The numbers that follow are not calculations or measurements: all are machine-learned estimates of what the specified method would give. Some random noise has been added.

Method: surrogate r2SCAN; property: interfacial dopant segregation energy; structure: RhGe (MnP type) on Si(001) with an interstitial Cl atom at the interface (remark: an idealized interface); value: -1.8 eV.
Surrogate r2SCAN+rVV10 puts the work of separation for Al3Sc(111) on TiSi(001) (FeB structure) with H impurities at 7.8e14 cm⁻² between them (remark: this method has passed no lab check, and failed one on pairs that react) at about 1.8 J/m2.
Evaluating the relaxed work of separation for the Cd(0001)/Al2O3(100) (β-gallia structure) boundary decorated with Si at 12.3 atoms per nm² (remark: this method failed a lab check: a work of adhesion's change between two substrates) with surrogate r2SCAN+rVV10 gives 0.6 J/m2.
What does surrogate r2SCAN give for the segregation energy of P at a site normally held by Si in the interfacial region of ScGe/Si(110) (remark: an idealized interface)? -1.43 eV.
For reference, the surrogate HSE06 pair binding energy (neutral charge states, negative if unbound) for a pair of adjacent defects in monolayer WSe2 comprising an adsorbed F atom and an extra vanadium atom on the monolayer is 3.9 eV.
The binding energy (energy released when two neutral defects form a neutral pair) obtained with surrogate HSE06 for a single Ba atom replacing Sn and one In atom in place of a host Sn atom in adjacent positions in the litharge-type SnO lattice is 0.3 eV.
The binding energy (separated minus paired, all defects neutral) obtained with surrogate HSE06 for the nearest-neighbour configuration of Ca on the Ge sublattice and the Li interstitial in SiGe, ordered as zinc blende (the real alloy is random) is about 1.5 eV.
For a pair of adjacent defects in zinc-blende GaP comprising the Au_i defect and Nb at a site normally held by Ga (remark: all defects neutral), the defect-defect binding energy at the surrogate HSE06 level of theory is about 1.6 eV.
For the Pd(001)/In2O3(110) (bixbyite structure) junction incorporating 2.8 atoms/nm² of F (remark: not checked against measurements), the surrogate r2SCAN relaxed work of separation (cost per unit area of detaching the film, with the impurity on the more favourable face) is about 0.97 J/m2.
Modelling an extra O atom between lattice sites directly beside substitutional Zn on the Ge site in Ge with surrogate HSE06, one finds that the binding energy (neutral pair relative to its separate neutral parts, positive if bound) is about 0.4 eV.
Method: surrogate r2SCAN; property: segregation energy per atom (most stable interface position minus a position inside the semiconductor); structure: vanadium at an interstitial site at the Ge(001) face beneath a layer of PtGe2 (CaCl2 type) (remark: an idealized interface); value: -2.51 eV.
For Au(001) on antifluorite-type Li2O(110) with S at an areal density of 7.9 nm^-2 trapped beneath the film (remark: not checked against measurements), the relaxed separation work (lower of the values for leaving the impurity on the film or on the substrate) at the surrogate r2SCAN level of theory is 0.35 J/m².
The surrogate r2SCAN result for the best-site segregation energy (interface minus semiconductor interior) of an extra Au atom between lattice sites located at the Ge(110)/Zr5Si3 (Mn5Si3 type) boundary (remark: an idealized interface) is -2.9 eV.
The pair stabilization energy (energy saved by combining two neutral defects into a neutral complex) for one Mo atom in place of a host Si atom next to a single Zr atom replacing Si in hafnon, HfSiO4, according to surrogate HSE06, is 0.8 eV.
